Learned estimates of DFT results for known or invented materials (not first-principles results).

* CuZn2O3 (space group P2/m): ML-r2SCAN meta-GGA mean electron effective mass 1.80 electron masses
* face-centered cubic platinum, phosphorus dissolved at low concentration: ML-r2SCAN meta-GGA heat of solution from its element 0.37 eV
* Y solute in Al at 900 K: ML-r2SCAN meta-GGA free energy of segregation to grain boundaries -0.90 eV
* rhombohedral CsPb2O3 (space group R-3m, #166): ML-r2SCAN meta-GGA hole mass 1.41 m_e
* tetragonal Nb3Pb2N (space group I4/mmm, #139): ML-r2SCAN meta-GGA shear modulus 24.7 GPa
* InGaP (In content 50%)/AlAsSb (Sb content 56.25%) heterojunction on a (001) GaAs substrate: ML-HSE06+SOC (remark: this method failed a lab check) hole barrier from the first layer into the second -0.79 eV
* cubic FrTlCl3 (space group Fm-3m, #225): ML-r2SCAN+rVV10 mean electron effective mass 0.38 electron masses
* RhGeP (space group C2/m), neutral Ge vacancy, Ge-rich: ML-r2SCAN meta-GGA formation energy 1.63 eV
* InAlP2(001) contacted by Mo2C: ML-r2SCAN meta-GGA interface energy 1.27 J/m²
* amorphous Y0.6La0.4O1.5 on Si: ML-r2SCAN with hybrid band edges (remark: a learned potential made the glass; this method failed a lab check) electron barrier 1.72 eV
* FeAs2O (space group Pmc21): ML-r2SCAN+rVV10 hole mass 3.8 m_e
* amorphous Ta57Y22Zr10Te11 oxide: ML-r2SCAN with HSE06's shift (remark: a learned potential made the glass; this method failed a lab check) predicted Tauc gap 4.54 eV
* amorphous Sb68Y28Hf4 oxide: an ML model of a learned potential density 4.77 g/cm³
* tetragonal Be2SnGeP4 (space group I-4, #82), Mo_Ge, in the growth limit that most favours this defect: ML-r2SCAN with HSE06 band edges (remark: further charges may be stable) formation energy with Fermi level in mid gap 2.14 eV
* tetragonal Ta4Ti4Zn2Ni17P3 (space group I-42m, #121): ML-DFT (PBEsol) shear modulus 88 GPa
* monolayer MoSSe (S side down) on IrTe2: ML-r2SCAN+rVV10 with HSE06 band edges (remark: this method failed a lab check) electron barrier 0.57 eV
* beta-ammonium carbamate (NH4CH2O2N): ML-r2SCAN+rVV10 mean electron effective mass 0.65 electron masses
* film of Ir3Ga on Al2O3: ML-r2SCAN meta-GGA (remark: a learned potential made the glass; this method failed a lab check) effective work function 4.64 eV
* orthorhombic Rb3VSe4 (space group Pnma, #62), migration of the vanadium vacancy, ion charge: 2, path: the easiest: ML-r2SCAN on a learned potential's paths migration barrier 1.10 eV
* amorphous Ga51Se49: ML-r2SCAN+rVV10 (remark: a learned potential made the glass) Young's modulus 49.0 GPa
* InAlAs (In content 87.5%)/InAsP (P content 62.5%) heterojunction on a (001) GaSb substrate: ML-HSE06+SOC (remark: this method failed a lab check) hole barrier from the first layer into the second 0.10 eV
* tetragonal Ca3Fe2O4Cl2 (space group I4/mmm, #139): ML-HSE06 hybrid DFT electronic permittivity 3.83
* Y2Ir3Ge (space group R-3m): ML-r2SCAN meta-GGA shear modulus 71 GPa
* rhombohedral SrW2SnO6 (space group R3, #146): ML-r2SCAN+U hole mass 2.10 m_e
* tetragonal CaNi4As3 (space group P4/mmm, #123): ML-r2SCAN meta-GGA mean linear thermal expansion at 300 K 16.5 ppm/K
* amorphous Al56Ge29Zr15 oxide: ML-r2SCAN+rVV10 (remark: a learned potential made the glass) Young's modulus 127 GPa
* orthorhombic Co2SiN3 (space group Cmc2_1, #36): ML-r2SCAN meta-GGA predicted band gap 0.10 eV
* tetragonal Ca3TiO5 (space group P4/nmm, #129): ML-r2SCAN meta-GGA hole mass 1.68 m_e
* monoclinic ScAl35N36 (space group P2_1, #4), temperature: 300: ML-r2SCAN meta-GGA mean lattice thermal conductivity with one isotope of each element at 300 K by the Boltzmann equation in r2SCAN 126 W/(m K)
* amorphous Si0.82La0.11Mg0.07Ox: an ML model of a learned potential density 2.69 g/cm³
* amorphous Al61Si34B5 oxynitride with 40% N: ML-r2SCAN+rVV10 (remark: a learned potential made the glass) density 2.95 g/cm³
* CdS(0001) contacted by Dy: ML-r2SCAN meta-GGA interface energy -4.31 J/m²